Surrogate-model predictions

wurtzite AlN [P63mc], Hf on Al's site next to interstitial O by ML-estimated hybrid DFT (HSE06) => association energy (neutral defects, positive means attraction) 2.68 eV
4H-SiC, hydrogen in an interstitial position neighboring a substitutional indium impurity at the silicon site (Hᵢ–In_Si) by estimated hybrid DFT (HSE06) => association energy (Fermi energy at the valence band edge, positive means attraction) 0.83 eV
Hf1 O2 [Pca2₁, orthorhombic], interstitial oxygen neighboring chromium in an interstitial position (Oᵢ–Crᵢ) by surrogate hybrid DFT (HSE06) => association energy (Crᵢ (q = -2) + Oᵢ (q = -2) ⇌ (Crᵢ–Oᵢ) (q = -4), positive means attraction) 0.1 eV
zinc-blende Si₀.₅Ge₀.₅, copper in an interstitial position neighboring a substitutional vanadium impurity at the germanium site, alloy with ordered site occupancy by estimated hybrid DFT (HSE06) => association energy (neutral defects, positive means attraction) 1.9 eV
ordered Hf₀.₅Zr₀.₅O₂ [Pc, monoclinic], substitutional tantalum impurity at the hafnium site neighboring a substitutional arsenic impurity at the oxygen site (Ta_Hf–As_O), alloy with ordered site occupancy by ML-predicted hybrid DFT (HSE06) => association energy (As_O (q = +5) + Ta_Hf (q = +1) ⇌ (As_O–Ta_Hf) (q = +6), positive means attraction) -0.37 eV
bixbyite In₂O₃, fluorine in an interstitial position neighboring a substitutional beryllium impurity at the indium site (Fᵢ–Be_In) by ML-predicted hybrid DFT (HSE06) => association energy (Be_In (q = 0) + Fᵢ (q = -1) ⇌ (Be_In–Fᵢ) (q = -1), positive means attraction) 0.58 eV
fluorite CaF₂, substitutional strontium impurity at the calcium site neighboring a substitutional nitrogen impurity at the fluorine site (Sr_Ca–N_F) by ML-predicted hybrid DFT (HSE06) => association energy (N_F (q = +2) + Sr_Ca (q = 0) ⇌ (N_F–Sr_Ca) (q = +2), positive means attraction) 0.35 eV
monoclinic ZrO2 [P21/c], W on Zr's site next to interstitial Ni by estimated hybrid DFT (HSE06) => association energy (W_Zr (q = +2) + Niᵢ (q = +2) ⇌ (W_Zr–Niᵢ) (q = +4), positive means attraction) -0.53 eV
diamond (C), substitutional silicon dopant neighboring a substitutional potassium dopant (Si_C–K_C) by surrogate hybrid DFT (HSE06) => association energy (K_C (q = +2) + Si_C (q = 0) ⇌ (K_C–Si_C) (q = +2), positive means attraction) 1.11 eV
Ga1 N1, manganese in an interstitial position neighboring a substitutional chlorine impurity at the nitrogen site (Mnᵢ–Cl_N) by surrogate hybrid DFT (HSE06) => association energy (Fermi energy at the conduction band edge, positive means attraction) 0.4 eV
rhombohedral perovskite LaAlO₃, substitutional tungsten impurity at the aluminum site neighboring a substitutional carbon impurity at the oxygen site (W_Al–C_O) by ML-hybrid DFT (HSE06) => association energy (C_O (q = 0) + W_Al (q = +3) ⇌ (C_O–W_Al) (q = +3), positive means attraction) 1.2 eV
As1 Ga1, potassium in an interstitial position neighboring a substitutional oxygen impurity at the arsenic site (Kᵢ–O_As) by surrogate hybrid DFT (HSE06) => association energy (O_As (q = +1) + Kᵢ (q = +1) ⇌ (O_As–Kᵢ) (q = +2), positive means attraction) -0.03 eV